Rough figures, taken from calculations and perturbed at random.

The approximate HSE06 E_b (P_Te (q = -1) + P_Te (q = -1) -> (P_Te-P_Te) (q = -2), positive means attraction) for a pair made of P substituting for Te and P substituting for Te in ZnTe is -0.61 eV.
Note on Ga-vacancy-assisted migration of Ga-site Hf in GaP (q = -2): migration energy (E_m) for three-dimensional transport with approximate HSE06 is about 2.7 eV.
Turning to H dissolved in Au at 500 K, the approximate r²SCAN grain-boundary segregation free energy ΔG_seg amounts to -0.24 eV.
At the approximate r²SCAN with hybrid band edges level, the E_c(P0.7Sc0.3O2.2) - E_c(GaN) for amorphous P0.7Sc0.3O2.2 on GaN (remark: a learned potential made the glass; this method failed a lab check: barrier for electrons) is about 4.52 eV.
If you need the E_c(β-Al1.25Ga0.75O3) - E_c(β-Al0.25Ga1.75O3) for the interface of β-(Al0.125Ga0.875)2O3 with β-(Al0.625Ga0.375)2O3, coherently strained to (−201)-oriented β-Al1.25Ga0.75O3, approximate dielectric-dependent hybrid + spin-orbit coupling gives 0.8 eV.
For a system consisting of Mg on B's site next to a vacancy of N in BN (F-43m) (remark: v_N can rearrange into a lower defect), the approximate HSE06 E_b (neutral defects, positive means attraction) is 7.4 eV.
Evaluating the E_b (As_Te (q = -1) + In_Cd (q = +1) -> (As_Te-In_Cd) (q = 0), positive means attraction) for a pair made of As substituting for Te and In substituting for Cd in CdTe with approximate r²SCAN gives about 0.54 eV.
Estimated solute–vacancy pair binding energy (negative = repulsive) for Ag-vacancy-assisted migration of Ag-site Nb in Ag (approximate r²SCAN): 0.00 eV.
The predicted E_c(MoSSe) - E_c(Mo0.25W0.75Te2) for a MoSSe/Mo0.25W0.75Te2 heterobilayer, using approximate r²SCAN+rVV10 with HSE06 band edges, is -0.04 eV.
Based on approximate r²SCAN, the energy of partitioning from GaAs into In0.25Ga0.75As for interstitial Cu at the In0.25Ga0.75As/GaAs(001) interface (1.56×10¹⁴ cm⁻²) is estimated at about -0.20 eV.
For As for Si in the film (site 1, with 3 Ti and 2 Si as neighbours) at a contact of amorphous Ti0.50Si0.50 on Si, sample 7, the impurity segregation energy from the bulk at the approximate HSE06 + spin-orbit coupling level of theory is about -1.28 eV.
